Rough figures, taken from calculations and perturbed at random.

For Be on Al's site next to a vacancy of N in wurtzite AlN (P63mc), the (+1/0) charge transition level above the VBM at the approximate DFT-r2SCAN level of theory is about 0.75 eV.
For a system consisting of a film of Zr2N2S(0001) on SrHBr(001), the approximate r2SCAN+rVV10 with HSE06 band edges valence band offset (Zr2N2S relative to SrHBr) is about 1.41 eV.
Property: interface segregation energy with respect to a bulk-like site in In0.25Ga0.75N; system: substitutional Sc on the Ga or In site at the In0.25Ga0.75N/GaN(0001) heterointerface (incorporated dose: 0.95x10^14 at/cm2) (remark: a nearly equal site gives another shift); approximate DFT-r2SCAN value: about 0.0 eV.
The approximate DFT-r2SCAN value of the relative energy of the most stable configuration found at 3.61 Å separation (q = 0, closest pair set to zero) for Be on Si's site next to S on C's site in 4H-SiC (P63mc) is about 1.9 eV.
For Si on Hf's site next to interstitial H in monoclinic HfO2 (P21/c), the E_bind (positive if bound) for neutral pair from neutral constituents at the approximate DFT-HSE06 level of theory is about 1.69 eV.
Note on NiSb in contact with Ge(001) (remark: this method failed its lab check): ΦBp with approximate r2SCAN with HSE06 band edges is 0.07 eV.
Our approximate DFT-r2SCAN estimate of the band offset shift (In0.5Al0.5P − In0.5Ga0.5P) for Bi in place of P at the interface of In0.5Al0.5P on In0.5Ga0.5P(001) (1.55×10¹⁴ per cm²) is about 0.00 eV.
Approximate DFT-r2SCAN E_bind (positive if bound) for (La(Hf)-Nb(Hf))^× from La(Hf)′ + Nb(Hf)^• for the complex formed by a niobium substitutional on hafnium and a lanthanum substitutional on hafnium in monoclinic HfO2 (No. 14): about 0.39 eV.
Based on approximate DFT-HSE06, the E_bind (positive if bound) for neutral pair from neutral constituents for the complex formed by a nitrogen interstitial and a phosphorus substitutional on carbon in 4H-SiC (No. 186) (remark: N_i can rearrange into a lower defect) is estimated at about 1.8 eV.
The approximate DFT-r2SCAN band offset shift (AlAs − GaAs) for the AlAs/GaAs(001) heterojunction with an interfacial Cl interstitial (incorporated dose: 1.56x10^14 at/cm2) is 0.04 eV.
In approximate r2SCAN+rVV10 with HSE06 band edges, the conduction band offset (HfSSe relative to MoSe2) associated with HfSSe on MoSe2 is -1.19 eV.
The (0/-1) charge transition level below the CBM for a scandium substitutional on hafnium in monoclinic HfO2, according to approximate DFT-HSE06, is about 5.06 eV.
